Approximate values from a learned model for materials that may not exist

Formula  Symmetry  Functional  Cohesive energy [eV/atom]
Gd11InEr20O48  F222  ML-DFT (r2SCAN)  7.17
GaZr2Y  P4/mmm  ML-DFT (r2SCAN)  4.84
GaNbTa2  P4/mmm  ML-DFT (r2SCAN)  6.49
BaCa2Y  P4/mmm  ML-DFT (r2SCAN)  2.48